Machine-learning estimates, not calculations

Formula  Symmetry  Case  Theory  Binding energy of the complex (La_{Hf}• + Li_{i}• ⇌ (La_{Hf}–Li_{i})••, energy cost of separating the pair) [eV]
o-hafnia  No. 29  La–Li defect pair (La_{Hf}–Li_{i})  ML-estimated DFT-HSE06  0.06